{"formula": "Ba3Zn2Sn7", "sg": "Cmmm", "xc": "ML-DFT-r2SCAN", "minimum plasma frequency [eV]": 2.1}
{"formula": "tetragonal Sc₂Ir₅InSi₂", "sg": "P4/mbm, tetragonal", "xc": "ML-DFT-r2SCAN", "minimum plasma frequency [eV]": 1.6}
{"formula": "MgCuP5Ir6Pd5", "sg": "P4/mmm", "xc": "ML-DFT-r2SCAN", "minimum plasma frequency [eV]": 2.6}
{"formula": "rhombohedral Y₂Cu₅Ga₂", "sg": "R3̄m, rhombohedral", "xc": "ML-DFT-r2SCAN", "minimum plasma frequency [eV]": 3.5}
{"formula": "orthorhombic La₁₅Ge₃Sb₆N₈", "sg": "Pmmn, orthorhombic", "xc": "ML-r²SCAN+rVV10", "minimum plasma frequency [eV]": 0.3}
{"formula": "Y2AlGa2Ir", "sg": "P4/mmm", "xc": "ML-DFT-r2SCAN", "minimum plasma frequency [eV]": 2.9}
{"formula": "orthorhombic CeAg₄Sb₄Se₁₁", "sg": "Pmmm, orthorhombic", "xc": "ML-DFT-r2SCAN", "minimum plasma frequency [eV]": 1.1}
{"formula": "tetragonal Cr₄CoIr₃", "sg": "I4/mmm, tetragonal", "xc": "ML-DFT-r2SCAN", "minimum plasma frequency [eV]": 3.7}
{"formula": "orthorhombic Mg₁₂MnSi₃", "sg": "Pmmm, orthorhombic", "xc": "ML-DFT-r2SCAN", "minimum plasma frequency [eV]": 2.9}
{"formula": "orthorhombic Y₂Pd₃Zn₉", "sg": "Cmcm, orthorhombic", "xc": "ML-DFT-r2SCAN", "minimum plasma frequency [eV]": 3.4}
{"formula": "tetragonal BaMgIr", "sg": "P4/nmm, tetragonal", "xc": "ML-r²SCAN+rVV10", "minimum plasma frequency [eV]": 2.7}
{"formula": "orthorhombic Ca₂Pd₅Ag₅", "sg": "Pmmm, orthorhombic", "xc": "ML-DFT-r2SCAN", "minimum plasma frequency [eV]": 4.3}
{"formula": "monoclinic Y₃Zn₂Mn₄", "sg": "C2/m, monoclinic", "xc": "ML-DFT-r2SCAN", "minimum plasma frequency [eV]": 1.5}
{"formula": "hexagonal Pd₅Ir", "sg": "P6̄2m, hexagonal", "xc": "ML-DFT-r2SCAN", "minimum plasma frequency [eV]": 4.3}
{"formula": "tetragonal Ir₃AgIn₂", "sg": "P4/mmm, tetragonal", "xc": "ML-DFT-r2SCAN", "minimum plasma frequency [eV]": 4.8}
{"formula": "Nb4AuN2As", "sg": "P-6m2", "xc": "ML-DFT-r2SCAN", "minimum plasma frequency [eV]": 2.6}
{"formula": "rhombohedral ordered PtIn₀.₅Al₀.₅", "sg": "R3̄m, rhombohedral", "xc": "ML-DFT-r2SCAN", "minimum plasma frequency [eV]": 5.1}
{"formula": "tetragonal BaMgRhSi", "sg": "P4/nmm, tetragonal", "xc": "ML-DFT-r2SCAN", "minimum plasma frequency [eV]": 1.6}
{"formula": "rhombohedral LiMn₂Zn₆Fe₆Pb", "sg": "R3̄m, rhombohedral", "xc": "ML-DFT-r2SCAN", "minimum plasma frequency [eV]": 3.1}
{"formula": "monoclinic Ba₃Pd₄Ga₇", "sg": "C2/m, monoclinic", "xc": "ML-DFT-r2SCAN", "minimum plasma frequency [eV]": 2.3}
{"formula": "monoclinic AuGe₄Se₂Te", "sg": "P2/m, monoclinic", "xc": "ML-r²SCAN+rVV10", "minimum plasma frequency [eV]": 4.5}
{"formula": "ZnAg3Ga", "sg": "P21/c", "xc": "ML-DFT-r2SCAN", "minimum plasma frequency [eV]": 5.5}
{"formula": "BaAgGa11", "sg": "C2/m", "xc": "ML-DFT-r2SCAN", "minimum plasma frequency [eV]": 4.9}
{"formula": "orthorhombic Y₂NiAu", "sg": "Pmc2₁, orthorhombic", "xc": "ML-DFT-r2SCAN", "minimum plasma frequency [eV]": 2.7}
{"formula": "tetragonal NiSe₄", "sg": "P4/nbm, tetragonal", "xc": "ML-r²SCAN+rVV10", "minimum plasma frequency [eV]": 2.5}
{"formula": "tetragonal Ta₂SiB₂", "sg": "P4/mnc, tetragonal", "xc": "ML-DFT-r2SCAN", "minimum plasma frequency [eV]": 3.8}
{"formula": "monoclinic CuScSe₃", "sg": "P2₁/m, monoclinic", "xc": "ML-r²SCAN+rVV10", "minimum plasma frequency [eV]": 0.6}
{"formula": "monoclinic Hf₂TaZn₂", "sg": "C2/m, monoclinic", "xc": "ML-DFT-r2SCAN", "minimum plasma frequency [eV]": 2.5}
{"formula": "orthorhombic YZr", "sg": "Pmmn, orthorhombic", "xc": "ML-DFT-r2SCAN", "minimum plasma frequency [eV]": 2.5}
{"formula": "monoclinic LiTiMo₂N₃", "sg": "Cm, monoclinic", "xc": "ML-DFT-r2SCAN", "minimum plasma frequency [eV]": 1.7}
{"formula": "triclinic Ni₂Pt₃", "sg": "P1̄, triclinic", "xc": "ML-DFT-r2SCAN", "minimum plasma frequency [eV]": 4.1}
{"formula": "tetragonal Si₉Au₂Cd", "sg": "P4/mmm, tetragonal", "xc": "ML-DFT-r2SCAN", "minimum plasma frequency [eV]": 2.5}